## C4H6B10 [P6322]
ML-HSE results
density: 1.52 g/cm³

## Sn₄GaZn₃La₂ [No. 115]
ML-r²SCAN results
density: 7.08 g/cm³

## Zn3CaPd2Sb2Te2 [I-4m2]
ML-r²SCAN+rVV10 results
density: 6.71 g/cm³

## SnTlCl₂F [No. 11]
ML-r²SCAN+rVV10 results
density: 5.40 g/cm³

## Al₁₅Ga₁₆InAs₃₂ [No. 121]
ML-r²SCANh results
density: 4.56 g/cm³

## Ir₄Ga₂Al₆Nb₃ [No. 166]
ML-r²SCAN results
density: 9.6 g/cm³

## Pd₂Cu₅In₄Tm₂ [No. 26]
ML-r²SCAN results
density: 9.7 g/cm³

## Pd₃Co₂₀B₆ [No. 225]
ML-GGA-PBEsol results
density: 9.2 g/cm³

## MnZr₂Rb₂Te₃Se₃ [No. 12]
ML-r²SCAN+rVV10 results
density: 5.12 g/cm³

## Cu2RhSe2Te [C2/m]
ML-r²SCAN results
density: 7.06 g/cm³

## CoCsF₃ [No. 12]
ML-r²SCAN+U results
density: 4.98 g/cm³

## Al₆Fe [No. 160]
ML-r²SCAN+rVV10 results
density: 3.45 g/cm³

## W₂Sb₃ [No. 44]
ML-r²SCAN results
density: 11.2 g/cm³

## Bi₆Rh₃Re₂₀ [No. 225]
ML-r²SCAN results
density: 16.8 g/cm³

## AuAl₃Mg₄ [No. 166]
ML-r²SCAN results
density: 4.17 g/cm³

## Cu₂Ru₃Y [No. 26]
ML-r²SCAN results
density: 9.4 g/cm³